Estimated by a model fitted to DFT

ML-r2SCAN predicts that Si_int, q = 0 in HfZrO4 [Pc] (ordered ferroelectric) has a rate-limiting migration barrier of 1.25 eV.
estimated HSE06 gives the +2 state of the interstitial Hf atom in β-Ga2O3 a diffusion barrier of 1.91 eV.
surrogate HSE06 gives the N interstitial, q = -1 in 3C-SiC a rate-limiting migration barrier of 2.3 eV.
estimated r2SCAN gives the -1 state of I_i in rutile TiO2 an activation energy for migration of 1.4 eV.
surrogate r2SCAN predicts that interstitial antimony diffusion in ZnTe [F-43m] (zinc-blende, charge +1) has a kinetic barrier to long-range diffusion of 0.58 eV.
ML-estimated HSE06 predicts that Ge on the Mg site paired with a Mg vacancy carrying total charge 0 in rock-salt MgO has a migration barrier of 2.59 eV.
ML-estimated HSE06 predicts that Li in interstitial configuration carrying total charge +1 in zinc-blende ZnS has a kinetic barrier to long-range diffusion of 0.58 eV.
estimated r2SCAN predicts that Cl_int with charge +1 in La2O3 (hexagonal) has a migration barrier of 1.2 eV.
surrogate r2SCAN gives the +1 state of Re atom at an interstitial site in BAs [F-43m] (zinc-blende) a rate-limiting migration barrier of 2.28 eV.
surrogate HSE06 predicts that the interstitial Ni atom with charge +3 in polar orthorhombic HfO2 has a migration barrier of 2.85 eV.
ML-estimated r2SCAN predicts that the interstitial Sc atom with charge +1 in Al2O3 [C2/m] (θ-phase) has a migration barrier of 1.1 eV.
ML-r2SCAN predicts that the -3 state of Fe substituting Sc and migrating via a Sc vacancy in Sc2O3 [Ia-3] (bixbyite) has a migration barrier of 2.29 eV.
surrogate r2SCAN predicts that Lu on interstitial sites in charge state +3 in CaF2 (fluorite-type) has a kinetic barrier to long-range diffusion of 3.02 eV.
estimated r2SCAN gives interstitial Na in charge state +1 in Y2O3 (bixbyite) a migration barrier of 1.36 eV.
ML-estimated r2SCAN gives the Mo_Al-V_Al pair in charge state -2 in AlN [P63mc] (wurtzite) a migration enthalpy of 2.97 eV.
ML-r2SCAN gives Se migration by the vacancy mechanism in NiSi [Pnma] (orthorhombic, on Ni's site, paired with a vacancy of Ni) an energy barrier for diffusion (excluding formation) of 2.31 eV.